# Machine-learning estimates (not calculations)

Formula, Space group, Case, Theory, Remark, Result
Ra2PoO4, #139, -, ML-r²SCAN, -, average electron effective mass 0.250 mₑ
YSb contact on ZnO(10-10), -, -, ML-r²SCAN, -, specific interfacial energy -1.89 J m-2
N15S15Ta, #176, -, ML-HSE, -, predicted Eg 2.12 eV
amorphous Ge32Se51Te17, -, -, ML-r2SCAN+rVV10, a learned potential made the glass, energy of formation from the elements -0.13 eV/atom
Cr4InGeC2, #187, (20-21) surface, ML-r²SCAN, -, surface formation energy 1.56 J m-2
Pb7Mn2O11, P21, -, ML-HSE, -, predicted Eg 2.42 eV
HoIn3, #221, (211) surface, ML-r²SCAN, -, work function Φ 3.85 eV
Lu4Mn6In2Si9, R3m, (11-20) surface, ML-r²SCAN, -, surface formation energy 1.40 J m-2